Surrogate-model predictions

cubic BN, nearest-neighbour pair of an interstitial O atom and As on the N sublattice
functional: surrogate HSE06
energy released by the reaction As_N(+1) + O_i(0) → As_N–O_i(+1): 1.01 eV

hafnon (HfSiO4), Mg_Hf-Ti_Hf pair
functional: ML-predicted HSE06
binding energy (positive if they attract) (Mg_Hf(0) + Ti_Hf(0) → Mg_Hf–Ti_Hf(0)): 0.25 eV

zinc-blende BAs, silicon replacing a boron atom beside lanthanum substituting for boron
functional: ML-predicted HSE06
reaction energy gain for La_B(0) + Si_B(+1) → La_B–Si_B(+1): -0.04 eV

wurtzite AlN, Br_N substitutional defect and Se at a site normally held by N side by side
functional: surrogate HSE06
binding energy (positive if they attract) (Br_N(0) + Se_N(0) → Br_N–Se_N(0)): 0.37 eV

ZB GaAs, Si substituting for Ga adjacent to the Cd_Ga substitutional defect
functional: ML-estimated HSE06
binding energy in the neutral charge state: 1.69 eV

litharge-type SnO, N occupying one O site and substitutional N on the O site side by side
functional: estimated HSE06
E_B (neutral): 0.56 eV

hexagonal La2O3, nearest-neighbour configuration of Ta occupying one La site and a single Se atom replacing O
functional: ML-HSE06
binding energy (attraction positive) for Se_O(0) + Ta_La(0) → Se_O–Ta_La(0): 0.97 eV

β-Si3N4, Be_i defect in the first coordination shell of the N interstitial
functional: surrogate HSE06
defect-pair binding energy for Be_i(0) + N_i(-3) → Be_i–N_i(-3): 1.74 eV

θ-Al2O3, Ca at a site normally held by Al with a single Ti atom replacing Al as its nearest neighbour
functional: estimated HSE06
complex binding energy, Ca_Al(-1) + Ti_Al(0) → Ca_Al–Ti_Al(-1): 0.11 eV

hexagonal GaN, Be_Ga substitutional defect directly beside the N-on-Ga substitution
functional: ML-HSE06
binding energy (positive if they attract) (Be_Ga(-1) + N_Ga(-1) → Be_Ga–N_Ga(-2)): -0.06 eV

bixbyite In2O3, 1NN complex of a single S atom replacing O with an interstitial Cu atom
functional: surrogate HSE06
binding energy for S_O(+4) + Cu_i(+2) → S_O–Cu_i(+6): -2.22 eV

monoclinic HfO2 [P21/c], extra, interstitial iron atom beside a Sc_Hf substitution
functional: ML-predicted HSE06
complex binding energy, Sc_Hf(-1) + Fe_i(+4) → Sc_Hf–Fe_i(+3): 1.48 eV

zinc-blende GaP, one C atom in place of a host Ga atom as a nearest neighbour of the As_Ga substitutional defect
functional: surrogate HSE06
binding energy (positive if they attract) (Fermi level at the conduction band's bottom): 0.61 eV

B4 ZnO, Hf on the Zn sublattice immediately neighbouring a vacancy on the Zn sublattice
functional: surrogate HSE06
energy gain upon Hf_Zn(+2) + v_Zn(-1) → Hf_Zn–v_Zn(+1): 1.54 eV

4H-SiC, complex of aluminum substituting for silicon and a Na_i interstitial
functional: surrogate HSE06
binding energy (positive if they attract) (Fermi level at mid-gap): 0.63 eV

crystalline InGaZnO4, with Ga and Zn ordered in rows, N occupying one O site adjacent to the B_Zn substitutional defect
functional: estimated HSE06
complex binding energy, B_Zn(+1) + N_O(+2) → B_Zn–N_O(+3): 0.45 eV

sinoite (Si2N2O), As substituting for N next to P on the O sublattice
functional: ML-HSE06
binding energy (positive if they attract) (As_N(+1) + P_O(+2) → As_N–P_O(+3)): 0.99 eV

CuAu-I ordered InGaAs2 [P-4m2], nearest-neighbor pair of Y at a Ga site and a P atom occupying a Ga site, an ordered alloy
functional: ML-estimated HSE06
complex binding energy, P_Ga(+2) + Y_Ga(0) → P_Ga–Y_Ga(+2): 0.14 eV

bulk 2H-WS2, O_S substitutional defect adjacent to Sr substituting for W
functional: ML-HSE06
binding energy associated with O_S(0) + Sr_W(0) → O_S–Sr_W(0): 1.2 eV

monoclinic ZrO2, As at a site normally held by O and the Mn-on-Zr substitution on neighbouring sites
functional: estimated HSE06
reaction energy gain for As_O(+5) + Mn_Zr(+1) → As_O–Mn_Zr(+6): 1.6 eV

HfZrO4 [Pc], Cu_Zr-P_O pair, an ordered alloy
functional: surrogate HSE06
binding energy with pair and constituents neutral: 5.55 eV

beta-Ga2O3 [C2/m], nearest-neighbor pair of a H_i interstitial and Sc on the Ga site
functional: ML-predicted HSE06
binding energy, neutral complex from neutral partners: 0.09 eV

diamond cubic Si [Fd-3m], B on Si's site next to S on Si's site
functional: ML-predicted HSE06
binding energy with pair and constituents neutral: 1.4 eV

rutile SnO2, Zr substituting for Sn adjacent to Ga occupying one Sn site
functional: ML-estimated HSE06
energy gain upon Ga_Sn(-1) + Zr_Sn(0) → Ga_Sn–Zr_Sn(-1): 0.1 eV

C [Fd-3m], interstitial C atom directly beside the Si-on-C substitution
functional: ML-estimated HSE06
association energy for Si_C(0) + C_i(+1) → Si_C–C_i(+1): 1.29 eV

cubic Y2O3 [Ia-3], Sc on Y's site next to interstitial H
functional: surrogate HSE06
binding energy for E_F pinned at the conduction band's bottom: -0.21 eV

zinc-blende ZnSe, first-neighbour pair formed by B occupying one Zn site and Cd on the Zn sublattice
functional: surrogate HSE06
Fermi-level-dependent binding energy at the conduction band's bottom: 0.18 eV

CaF2 [Fm-3m], Cu_Ca-Y_Ca pair
functional: ML-predicted HSE06
binding energy of the pair in charge state +1: 0.23 eV

alpha-quartz SiO2 [P3221], single As atom replacing O paired with Hf on the Si sublattice at nearest-neighbour distance
functional: surrogate HSE06
binding energy (positive if they attract) (Fermi level at the valence band's top): 3.16 eV

bixbyite Sc2O3, interstitial Li in the first coordination shell of the Ge_Sc substitutional defect
functional: ML-estimated HSE06
charge-conserving binding energy for Ge_Sc(-3) + Li_i(+1) → Ge_Sc–Li_i(-2): 1.62 eV

tetragonal SrTiO3, substitutional Zn on the Sr site and one Sc atom in place of a host Ti atom on neighbouring sites
functional: ML-HSE06
fixed-charge binding energy for Sc_Ti(-1) + Zn_Sr(+1) + h⁺ → Sc_Ti–Zn_Sr(+1): 0.26 eV

bulk 2H-MoS2, nearest-neighbor pair of an extra, interstitial Cl atom and Ta on the Mo site
functional: surrogate HSE06
pair binding energy at total charge 0: 0.8 eV